| formula | method | remark | result |
|---|---|---|---|
| junction between In0.5Ga0.5As0.5625P0.4375 and In0.5Al0.1875Ga0.3125As0.8125P0.1875 on a (001) GaAs substrate | ML-HSE06 + SOC | this method failed a lab check | hole barrier from In0.5Ga0.5As0.5625P0.4375 into In0.5Al0.1875Ga0.3125As0.8125P0.1875 -0.05 eV |
| junction between Si0.625Ge0.375 and Si0.59375Ge0.40625 on a (110) Si substrate | ML-HSE06 + SOC | this method failed a lab check | hole barrier from Si0.625Ge0.375 into Si0.59375Ge0.40625 -0.03 eV |
| junction between In0.0625Ga0.9375As0.1875P0.8125 and In0.25Ga0.75As0.4375P0.5625 on a (001) AlAs0.5625P0.4375 substrate | ML-HSE06 + SOC | this method failed a lab check | hole barrier from In0.0625Ga0.9375As0.1875P0.8125 into In0.25Ga0.75As0.4375P0.5625 -0.14 eV |
| junction between Zn0.5Cd0.5Se and InAs0.8125P0.1875 on a (001) ZnTe substrate | ML-HSE06 + SOC | this method failed a lab check | hole barrier from Zn0.5Cd0.5Se into InAs0.8125P0.1875 -0.64 eV |
| In0.3125Ga0.6875As/HgS0.25Se0.75 on InP(110) | ML-HSE06 + SOC | this method failed a lab check | hole barrier from In0.3125Ga0.6875As into HgS0.25Se0.75 0.07 eV |
| junction between AlAs0.375Sb0.625 and gallium antimonide on a (110) GaSb substrate | ML-HSE06 + SOC | this method failed a lab check | hole barrier from AlAs0.375Sb0.625 into GaSb -0.58 eV |
| junction between In0.875Ga0.125As and GaAs0.25Sb0.75 on a (110) GaAs substrate | ML-HSE06 + SOC | this method failed a lab check | hole barrier from In0.875Ga0.125As into GaAs0.25Sb0.75 -0.55 eV |
| junction between cadmium selenide and In0.25Al0.75As0.4375Sb0.5625 on a (001) GaSb substrate | ML-HSE06 + SOC | this method failed a lab check | hole barrier from CdSe into In0.25Al0.75As0.4375Sb0.5625 -1.01 eV |
| junction between In0.125Ga0.875As0.8125P0.1875 and Si0.875Ge0.09375Sn0.03125 on a (001) Al0.3125Ga0.6875P substrate | ML-HSE06 + SOC | this method failed a lab check | hole barrier from In0.125Ga0.875As0.8125P0.1875 into Si0.875Ge0.09375Sn0.03125 0.21 eV |
| junction between gallium antimonide and In0.375Al0.625As0.8125Sb0.1875 on a (110) GaSb substrate | ML-HSE06 + SOC | this method failed a lab check | hole barrier from GaSb into In0.375Al0.625As0.8125Sb0.1875 0.61 eV |
| junction between In0.75Al0.25As0.5P0.5 and gallium arsenide on a (001) AlP0.8125Sb0.1875 substrate | ML-HSE06 + SOC | this method failed a lab check | hole barrier from In0.75Al0.25As0.5P0.5 into GaAs -0.16 eV |
| junction between InAs0.125P0.4375Sb0.4375 and GaP0.125Sb0.875 on a (001) InP substrate | ML-HSE06 + SOC | this method failed a lab check | hole barrier from InAs0.125P0.4375Sb0.4375 into GaP0.125Sb0.875 -0.20 eV |
| junction between In0.5Al0.5P and Al0.625Ga0.375P on a (110) In0.125Ga0.875P substrate | ML-HSE06 + SOC | this method failed a lab check | hole barrier from In0.5Al0.5P into Al0.625Ga0.375P 0.25 eV |
| In0.1875Al0.125Ga0.6875N/GaN on GaN(0001) | ML-HSE06 + SOC | this method failed a lab check | hole barrier from In0.1875Al0.125Ga0.6875N into GaN 0.14 eV |
| junction between GaAs0.625P0.375 and Al0.375Ga0.625As0.75Sb0.25 on a (001) In0.0625Al0.9375P substrate | ML-HSE06 + SOC | this method failed a lab check | hole barrier from GaAs0.625P0.375 into Al0.375Ga0.625As0.75Sb0.25 -0.47 eV |
| In0.6875Al0.3125As/In0.875Al0.125P on InP(001) | ML-HSE06 + SOC | this method failed a lab check | hole barrier from In0.6875Al0.3125As into In0.875Al0.125P 0.37 eV |
| junction between In0.8125Ga0.1875As and Al0.6875Ga0.3125As0.5625Sb0.4375 on a (001) InP substrate | ML-HSE06 + SOC | this method failed a lab check | hole barrier from In0.8125Ga0.1875As into Al0.6875Ga0.3125As0.5625Sb0.4375 0.02 eV |
| junction between CdS0.4375Se0.5625 and MgS0.4375Se0.5625 on a (001) GaSb substrate | ML-HSE06 + SOC | this method failed a lab check | hole barrier from CdS0.4375Se0.5625 into MgS0.4375Se0.5625 0.62 eV |
| GaAs0.9375Sb0.0625/In0.5Al0.5As0.25P0.75 on GaAs(001) | ML-HSE06 + SOC | this method failed a lab check | hole barrier from GaAs0.9375Sb0.0625 into In0.5Al0.5As0.25P0.75 0.68 eV |
| junction between AlP0.6875Sb0.3125 and In0.75Al0.125Ga0.125As0.0625P0.9375 on a (110) AlAs0.625P0.375 substrate | ML-HSE06 + SOC | this method failed a lab check | hole barrier from AlP0.6875Sb0.3125 into In0.75Al0.125Ga0.125As0.0625P0.9375 0.20 eV |
| junction between In0.875Ga0.125P and GaAs0.3125P0.6875 on a (110) GaAs substrate | ML-HSE06 + SOC | this method failed a lab check | hole barrier from In0.875Ga0.125P into GaAs0.3125P0.6875 -0.05 eV |
| junction between Si0.21875Ge0.78125 and ZnS0.5Se0.3125Te0.1875 on a (001) Si0.75Ge0.25 substrate | ML-HSE06 + SOC | this method failed a lab check | hole barrier from Si0.21875Ge0.78125 into ZnS0.5Se0.3125Te0.1875 1.19 eV |
| junction between GaAs0.8125Sb0.1875 and In0.5625Al0.4375As0.0625P0.9375 on a (001) In0.4375Ga0.5625P substrate | ML-HSE06 + SOC | this method failed a lab check | hole barrier from GaAs0.8125Sb0.1875 into In0.5625Al0.4375As0.0625P0.9375 0.94 eV |
| AlAs0.9375P0.0625/Al0.25Ga0.75P on GaAs(110) | ML-HSE06 + SOC | this method failed a lab check | hole barrier from AlAs0.9375P0.0625 into Al0.25Ga0.75P -0.12 eV |
| junction between AlAs0.1875Sb0.8125 and In0.8125Ga0.1875As on a (001) GaSb substrate | ML-HSE06 + SOC | this method failed a lab check | hole barrier from AlAs0.1875Sb0.8125 into In0.8125Ga0.1875As 0.04 eV |
| junction between Zn0.9375Mg0.0625Se and aluminum phosphide on a (001) InP substrate | ML-HSE06 + SOC | this method failed a lab check | hole barrier from Zn0.9375Mg0.0625Se into AlP -0.21 eV |
| junction between Zn0.6875Mg0.3125Se and InAs0.125P0.875 on a (001) InP substrate | ML-HSE06 + SOC | this method failed a lab check | hole barrier from Zn0.6875Mg0.3125Se into InAs0.125P0.875 -0.67 eV |
| Si0.9375Ge0.0625/Hg0.5625Cd0.4375S0.875Te0.125 on Ge(001) | ML-HSE06 + SOC | this method failed a lab check | hole barrier from Si0.9375Ge0.0625 into Hg0.5625Cd0.4375S0.875Te0.125 0.39 eV |
| junction between In0.75Ga0.25As0.5625P0.4375 and cadmium sulfide on a (110) InP substrate | ML-HSE06 + SOC | this method failed a lab check | hole barrier from In0.75Ga0.25As0.5625P0.4375 into CdS 1.23 eV |
| junction between Si0.5Ge0.5 and Si0.75Ge0.15625Sn0.09375 on a (001) Ge0.9Sn0.1 substrate | ML-HSE06 + SOC | this method failed a lab check | hole barrier from Si0.5Ge0.5 into Si0.75Ge0.15625Sn0.09375 0.09 eV |
| junction between Si0.28125Ge0.71875 and Si0.53125Ge0.46875 on a (110) Ge substrate | ML-HSE06 + SOC | this method failed a lab check | hole barrier from Si0.28125Ge0.71875 into Si0.53125Ge0.46875 0.15 eV |
| Hg0.625Cd0.375Te/Zn0.125Cd0.25Mg0.625Te on CdTe(001) | ML-HSE06 + SOC | this method failed a lab check | hole barrier from Hg0.625Cd0.375Te into Zn0.125Cd0.25Mg0.625Te 0.68 eV |